Neural-network predictions for real and hypothetical materials (not simulated directly)

Within ML-r²SCAN+rVV10, CsRbAg2HfO4 [No. 3] is found to have an effective mass of a hole (m*_h) of 2.0 m₀.
Within ML-r²SCAN+rVV10 with HSE06 band edges, 3R-CuCrO2(01-12) with a cubic ScPt3(110) overlayer (remark: this method failed a lab check) is found to have an n-type Schottky barrier of 1.6 eV.